Machine-learning estimates, not calculations

tetragonal Hf3Ge2(111)/orthorhombic GeSe(100) stack
functional: surrogate r2SCAN+rVV10
remark: this method failed a lab check: work of separation
ideal work of separation (W_sep): 2 J m⁻²